Task: estimate the ML-r2SCAN+rVV10 result for monolayer BiOCl on Ca2N.
Answer: ideal work of separation (unrelaxed) 2.09 J m-2

Task: estimate the ML-r2SCAN+rVV10 result for ML MoTe2 in contact with AuIn2(111).
Answer: ideal work of separation (unrelaxed) 0.46 J m-2

Task: estimate the ML-r2SCAN+rVV10 result for ML PbI2 in contact with Au(111).
Answer: ideal work of separation (unrelaxed) 0.40 J m-2

Q: What does ML-r2SCAN+rVV10 give for ML ZrNCl in contact with ZrC(100)?
A: The ideal work of separation (unrelaxed) is 0.52 J m-2.

Q: What does ML-r2SCAN+rVV10 give for ML GaS in contact with TiN(110)?
A: The ideal work of separation (unrelaxed) is 1.87 J m-2.

Q: What does ML-r2SCAN+rVV10 give for ML GeSe in contact with HfTe2?
A: The ideal work of separation (unrelaxed) is 0.31 J m-2.

Q: What does ML-r2SCAN+rVV10 give for ML WS2 in contact with TiN(100)?
A: The ideal work of separation (unrelaxed) is 0.66 J m-2.

Task: estimate the ML-r2SCAN+rVV10 result for ML phosphorene in contact with Zr(0001).
Answer: ideal work of separation (unrelaxed) 5.20 J m-2